Surrogate-model predictions

CaS(100) covered by TaGe₂(10-10) / surrogate r2SCAN+rVV10 (remark: this method failed a lab check: work of separation) / work of separation W_sep: 1.27 J/m2
Pt(111) covered by ZrTe₃(001) / surrogate r2SCAN+rVV10 / work of separation W_sep: 1.63 J/m2
TaON(100) covered by HfSi(210) / surrogate r2SCAN+rVV10 (remark: this method failed a lab check: work of separation) / work of separation W_sep: 1.89 J/m2
V(110) on Sb2O3(100) (valentinite structure) / surrogate r2SCAN+rVV10 (remark: this method failed a lab check: a work of adhesion's change between two substrates) / work of separation W_sep: 1.06 J/m2
Al(111) covered by PdAs₂(100) / surrogate r2SCAN+rVV10 / work of separation W_sep: 1.58 J/m2
Ag₃PS₄(010) covered by AgGaS₂(101) / surrogate r2SCAN+rVV10 / work of separation W_sep: 0.39 J/m2
MoO₃(100) covered by Na₂PtO₂(001) / surrogate r2SCAN+rVV10 / work of separation W_sep: 0.89 J/m2
Fdd2 Y3Ge5(010) on R3c Ag3AsSe3(11-20) / surrogate r2SCAN+rVV10 (remark: this method failed a lab check: work of separation) / work of separation W_sep: 1.38 J/m2
WP₂(010) covered by V₃Sb(100) / surrogate r2SCAN+rVV10 / work of separation W_sep: 3.17 J/m2
CuInS₂(110) covered by SrTl(100) / surrogate r2SCAN+rVV10 (remark: this method failed a lab check: work of separation) / work of separation W_sep: 1.64 J/m2
CoPt(100) covered by ZrS(001) / surrogate r2SCAN+rVV10 / work of separation W_sep: 2.66 J/m2
InP(110) covered by Pt₂Si(101) / surrogate r2SCAN+rVV10 (remark: this method failed a lab check: work of separation) / work of separation W_sep: 1.58 J/m2